orthorhombic MgMnTiO₄ (Imma) was studied in ML-DFT (r2SCAN), where its electronic permittivity equals 4.97. Within ML-DFT (r2SCAN), tetragonal ThOTe (thorium oxide telluride) (P4/nmm) is found to have an electronic permittivity of 8.5. Ca2Fe7O11 (C2/m) was studied in ML-DFT (r2SCAN), where its electronic permittivity by r2SCAN equals 6.63. orthorhombic MgCd₂S₃ (Imm2) was studied in ML-hybrid DFT (HSE06), where its electronic permittivity equals 4.63.